Estimated by a model fitted to DFT

crystal & theory & remark & separation work [J/m²] \\
\hline
Mo5Si3 (100)/CaO (100) junction & ML-predicted r2SCAN+rVV10 & this method failed a lab check: work of separation & 1.8 \\
Si2N2O (110)/MgTiO3 (01-12) junction & ML-predicted r2SCAN+rVV10 & - & 2.8 \\